compound & space group & functional & spin-orbit-induced spin splitting in the valence band [meV] \\
\hline
Sr$_{5}$Ge$_{2}$Te$_{2}$ & Cmce, no. 64 & ML-r2SCAN with spin–orbit coupling & 0.0 \\
Ca$_{3}$Ti$_{2}$ZrN$_{6}$ & C2/m, no. 12 & ML-r2SCAN with spin–orbit coupling & 0.0 \\
Y$_{3}$Mg$_{3}$Sc$_{3}$Cd$_{2}$SeS$_{13}$ & P$\bar{1}$, no. 2 & ML-r2SCAN with spin–orbit coupling & 0.0 \\
cubic double perovskite Sr$_{2}$GaSbO$_{6}$ & - & ML-r2SCAN with spin–orbit coupling & 0.0 \\
Rb$_{3}$ZnH$_{3}$I$_{14}$ & Pm$\bar{3}$m, no. 221 & ML-r2SCAN with spin–orbit coupling & 0.0 \\
ZnMn$_{2}$O$_{8}$ & P$\bar{3}$m1, no. 164 & ML-r2SCAN with spin–orbit coupling & 0.0 \\
SrNbSbO$_{6}$ & P$\bar{3}$1c, no. 163 & ML-r2SCAN with spin–orbit coupling & 0.0 \\
NaTlCeF6 & P-31c & ML-r2SCAN with spin–orbit coupling & 0.0 \\
LiTlCdTe$_{2}$ & C2/m, no. 12 & ML-r2SCAN with spin–orbit coupling & 0.0 \\
Na$_{2}$TeBr$_{6}$ & R$\bar{3}$, no. 148 & ML-r2SCAN with spin–orbit coupling & 0.0 \\
C6H8Ge2F6N4 & C2/c & ML-r2SCAN with spin–orbit coupling & 0.0 \\
Li$_{2}$PbZn$_{3}$O$_{6}$ & P31m, no. 157 & ML-r2SCAN with spin–orbit coupling & 0.1 \\
Te$_{16}$H$_{14}$RaO$_{8}$ & C2/c, no. 15 & ML-r2SCAN with spin–orbit coupling & 0.0 \\
C$_{10}$H$_{12}$O$_{2}$S$_{4}$W & P$\bar{1}$, no. 2 & ML-r2SCAN with spin–orbit coupling & 0.0 \\
Ba$_{3}$Cd$_{3}$S$_{2}$O$_{4}$ & P3m1, no. 156 & ML-r2SCAN with spin–orbit coupling & 0.0 \\
K$_{2}$SrO$_{2}$ & P$\bar{3}$m1, no. 164 & ML-r2SCAN with spin–orbit coupling & 0.0 \\
Ti$_{3}$Rh$_{4}$Bi$_{4}$ & I$\bar{4}$2m, no. 121 & ML-r2SCAN with spin–orbit coupling & 9.8 \\
Sc$_{2}$Si$_{2}$O$_{7}$ & P2$_{1}$/c, no. 14 & ML-r2SCAN with spin–orbit coupling & 0.0 \\
K$_{2}$Pt(CN)$_{4}$Cl$_{2}$ & P2$_{1}$/c, no. 14 & ML-r2SCAN with spin–orbit coupling & 0.0 \\
C$_{31}$H$_{41}$BrCuN$_{5}$S & P1, no. 1 & ML-r2SCAN with spin–orbit coupling & 3.2 \\
K$_{2}$USb$_{2}$F$_{15}$ & P$\bar{1}$, no. 2 & ML-r2SCAN with spin–orbit coupling & 0.0 \\
KFrAgPSe$_{4}$ & I$\bar{4}$, no. 82 & ML-r2SCAN with spin–orbit coupling & 1.1 \\
Rb$_{2}$Hg$_{3}$Cl$_{8}$ & C2/m, no. 12 & ML-r2SCAN with spin–orbit coupling & 0.0 \\
BaAl$_{2}$SiS$_{6}$ & C2/c, no. 15 & ML-r2SCAN with spin–orbit coupling & 0.0 \\
RbNaCdCl$_{4}$ & P$\bar{4}$m2, no. 115 & ML-r2SCAN with spin–orbit coupling & 0.0 \\
Sc$_{2}$GeTe$_{4}$ & C2/m, no. 12 & ML-r2SCAN with spin–orbit coupling & 0.0 \\
Pa$_{2}$OCl$_{8}$ & Immm, no. 71 & ML-r2SCAN with spin–orbit coupling & 0.0 \\
C16H28Co3N2O24 & P-1 & ML-r2SCAN with spin–orbit coupling & 0.0 \\
CaCeF6 & Fm-3m & ML-r2SCAN with spin–orbit coupling & 0.0 \\
LiScS$_{2}$ & P6$_{3}$/mmc, no. 194 & ML-r2SCAN with spin–orbit coupling & 0.0 \\
C$_{15}$H$_{9}$BrO$_{2}$ & P$\bar{1}$, no. 2 & ML-r2SCAN with spin–orbit coupling & 0.0 \\
K$_{2}$InCl$_{5}$·H$_{2}$O & Pnma, no. 62 & ML-r2SCAN with spin–orbit coupling & 0.0 \\